Properties predicted by machine learning for real and hypothetical materials.

ML-DFT-r2SCAN run on KTaO3 (space group Fd-3m) finished: vibrational free energy (50 K) = 58.2 meV/atom
ML-r2SCAN+rVV10 run on Dy2MoSe4 (space group C2/m) finished: vibrational free energy (50 K) = 24.7 meV/atom
ML-r2SCAN+U run on double perovskite NiMnGd2O6 finished: vibrational free energy (50 K) = 63.1 meV/atom
ML-DFT-r2SCAN run on Y2Ge (space group P21/m) finished: vibrational free energy (50 K) = 24.1 meV/atom
ML-r2SCAN+rVV10 run on Ba3HfTe2N2 (space group Pm) finished: vibrational free energy (50 K) = 31.8 meV/atom
ML-DFT-r2SCAN run on Cu3TeSe5I3 (space group Pm) finished: vibrational free energy (50 K) = 19.9 meV/atom
ML-r2SCAN+rVV10 run on Cs2PuO2Cl4 (space group C2/m) finished: vibrational free energy (50 K) = 32.4 meV/atom
ML-DFT-r2SCAN run on MnIrB2 (space group Amm2) finished: vibrational free energy (50 K) = 68.8 meV/atom
ML-DFT-r2SCAN run on Ca2AlTaO6 (space group P-1) finished: vibrational free energy (50 K) = 69.0 meV/atom
ML-r2SCAN+U run on CaFeTi(PO4)3 (space group R3c) finished: vibrational free energy (50 K) = 90.5 meV/atom
ML-r2SCAN+U+rVV10 run on Cs3CdI5 (space group I4/mcm) finished: vibrational free energy (50 K) = 9.0 meV/atom
ML-DFT-r2SCAN run on CaRh2Ge2 (space group I4/mmm) finished: vibrational free energy (50 K) = 32.9 meV/atom